Compound, Space group, Case, Theory, Remark, Result
"TlSb on an a-ZrO2 substrate, with 4.5 interfacial O atoms per nm²", -, -, ML-DFT-r2SCAN, a learned potential made the glass, unrelaxed W_sep 2.29 J/m^2
Zn4O(AsO4)2, P21/c, N on As's site, ML-r²SCAN with HSE06 band edges, further charges may be stable, (0/+1) charge transition level above the VBM 1.29 eV
ZrTiMn2Bi2(001) surface, Pmm2, -, ML-DFT-r2SCAN, -, E_vac − EF 3.67 eV
CaInAlS4, P4/nbm, In-on-Al antisite, ML-DD-RSH-CAM, further charges may be stable, (0/+1) charge transition level above the VBM 0.42 eV
Y2GaSn(012) surface, P2_1/m, -, ML-r²SCAN+rVV10, -, E_vac − EF 3.88 eV
"amorphous SiO2/HfO2 with an oxide layer of Ti, at 10.9×10¹⁴ cations/cm²", -, -, ML-DFT-r2SCAN, a learned potential made the glass; this method failed a lab check; the HfO2 is largely crystalline, Vt shift -0.090 V
VAuAs2(114) surface, I4/mmm, -, ML-r²SCAN+rVV10, -, E_vac − EF 4.81 eV
"Cmc21 WP2(111) on P63/mmc Na3As(10-10), fit 2", -, -, ML-r²SCAN+rVV10 with HSE06 band edges, this method failed a lab check, electron injection barrier -0.02 eV
Y11Mg9Cu4, Cmmm, -, ML-DFT-r2SCAN, -, formation energy per atom -0.13 eV atom⁻¹
ZrTi2Ga3Ir3, P3m1, -, ML-DFT-r2SCAN, -, predicted band-gap energy 0.00 eV
Mg2CdZnSe4, I-42m, "substitutional Zr on the Cd site, in the growth that favours it most", ML-r²SCAN+rVV10 with HSE06 band edges, further charges may be stable, defect formation enthalpy with the Fermi energy at midgap 1.11 eV
LaCuSn, Pnma, -, ML-DFT-r2SCAN, -, ħω_p 1.46 eV
Tb3Cu2Pb2P4, R-3m, -, ML-vdW-DF3-opt2, -, formation energy per atom -0.91 eV atom⁻¹
amorphous Si44Co31Ti25 oxide, -, -, ML-r²SCAN with HSE06's shift, a learned potential made the glass; this method failed a lab check, predicted band gap energy by the Tauc method 4.35 eV
HfCuPt2, I4/mmm, -, ML-DFT-r2SCAN, -, formation energy per atom -0.89 eV atom⁻¹
amorphous GeAsSeS (atomic ratio Ge:As:Se:S = 21:8:40:31), -, -, ML-r²SCAN with HSE06's shift, a learned potential made the glass; this method failed a lab check, predicted band gap energy by the Tauc method 1.98 eV